ML estimates for real and hypothetical materials (not simulated directly).

ML-r2SCAN+rVV10 run on amorphous Hf35Fe25Si22Ta18 oxide (remark: a learned potential made the glass) finished: Young modulus = 98 GPa
ML-r²SCAN run on crystalline HfTiN₂ on a-ZrO₂, interfacial oxygen 4.5 nm⁻² (remark: a learned potential made the glass) finished: rigid work of separation = 5.26 J/m2
ML-r²SCAN run on KAsP₂O₇ (P-1, No. 2) finished: average electron effective mass = 2.9 m_e
ML-r2SCAN+U run on KMnAs₂O₇ (C2, No. 5) finished: effective mass of holes = 3.7 m_e
ML-r2SCAN+rVV10 run on TiNb₂O₇(10-1) (P1, No. 1) finished: specific surface energy = 1.05 J/m2
ML-r²SCAN run on Y₃Mg₃AgGa₂ (P-62m, No. 189) finished: K0 = 64 GPa
ML-r2SCAN+rVV10 with HSE06 band edges run on In(101)/ZrNCl monolayer (remark: this method failed a lab check) finished: n-SBH = 0.16 eV
ML-r2SCAN+D3 run on amorphous As28Si9Ge4S45Se14 (remark: a learned potential made the glass) finished: estimated Eg excluding tail states = 2.13 eV
ML-r2SCAN with HSE06 band edges run on Hf₂Si/diamond(001) (remark: this method failed a lab check) finished: n-SBH = 3.93 eV
ML-r²SCAN run on amorphous Y52Co32Nb16 oxide (remark: a learned potential made the glass) finished: low-frequency dielectric constant = 19.3
ML-r²SCAN run on RhPb₂/InAlP₂(001) finished: specific interface energy γi = 0.60 J/m2
ML-r2SCAN on a learned potential's paths run on Al₂Cu₃Ag₃Ge₂S₁₀ (P1, No. 1), aluminum diffusing interstitially, ion charge: 1, path: the easiest finished: diffusion barrier = 0.93 eV
ML-r²SCAN run on Ba₁₁W₄O₂₃ (P1, No. 1), at 300 K finished: isotopically pure lattice thermal conductivity = 0.85 W/m-K
ML-r²SCAN run on Zn₂V₂O₇(001) (P-1, No. 2) finished: ionization energy = 7.44 eV
ML-r2SCAN+rVV10 run on ZrN(100) (Fm-3m) covered by LaZn₅(11-21) (P6/mmm) (remark: this method failed a lab check) finished: ideal work of separation = 1.77 J/m2
ML-r2SCAN with HSE06 band edges run on Ba₃CrPu₂O₉ (P-3m1, No. 164), interstitial oxygen (remark: further charges may be stable) finished: E(0/-) - E_VBM = 1.48 eV
ML-r2SCAN with HSE06 band edges run on HgBeSe₂ (I-42d, No. 122), substitutional lithium impurity at the mercury site, in the growth that favours it most (remark: further charges may be stable) finished: formation energy with the Fermi level at midgap = -0.06 eV
ML-r2SCAN with HSE06 band edges run on Pt5Ga3 on AlP(001) (remark: this method failed a lab check) finished: n-SBH = 0.83 eV
ML-r2SCAN+rVV10 run on As₃Se₈₃Te₁₄ glass (remark: a learned potential made the glass) finished: density = 4.49 g/cm^3
ML-HSE06 + SOC run on In0.5625Al0.25Ga0.1875As/In0.125Al0.75Ga0.125Sb on GaSb(001) (remark: this method failed a lab check) finished: conduction band step from In₀.₅₆₂₅Al₀.₂₅Ga₀.₁₈₇₅As to In₀.₁₂₅Al₀.₇₅Ga₀.₁₂₅Sb = 1.08 eV
ML-r²SCAN run on MgAgAl₂ (Cmcm, No. 63) finished: enthalpy of formation = -0.08 eV/atom
ML-r2SCAN+rVV10 run on Cu₃TeS (P-3, No. 147) finished: shear modulus G = 17.9 GPa
ML-r2SCAN with HSE06 band edges run on ScGa₇N₈ (Cm, No. 8), substitutional boron impurity at the nitrogen site (remark: further charges may be stable) finished: E(0/-) - E_VBM = 2.08 eV
ML-r2SCAN+rVV10 run on SrYAgSe3 (P21/m) finished: average electron effective mass = 0.47 m_e
ML-r2SCAN+rVV10 run on HfTa₂Sb(001) (P4₂/mmc, No. 131) finished: specific surface energy = 2.12 J/m2
ML-r²SCAN run on Nb₃Ge(110) (P4₂/n, No. 86) finished: specific surface energy = 1.93 J/m2
ML-RPBE run on Ca6Cu5 (I4/mmm), (001) surface finished: adsorption energy of atomic carbon at the GGA-RPBE level = 2.73 eV
ML-r²SCAN run on KGaAl₄O₂N₄ (I-4m2, No. 119) finished: ion-clamped dielectric constant = 3.70
ML-PBEsol run on Tm5Si3Ge (P63/mcm), (10-11) surface finished: electron work function = 3.26 eV
ML-r²SCAN run on PtV₂O₆ (P4₂/mnm, No. 136) finished: average lattice thermal conductivity κL at room temperature without isotope scattering (Boltzmann transport equation, r2SCAN) = 11.0 W/m-K
ML-r2SCAN+rVV10 run on K2Cd2SbI3 (P-3m1) finished: K0 = 18.3 GPa
ML-r2SCAN+rVV10 with HSE06 band edges run on CuBr(110) (F-43m)/Cu₂O(110) (Pn-3m) heterojunction finished: valence band step from Cu₂O to CuBr = -0.13 eV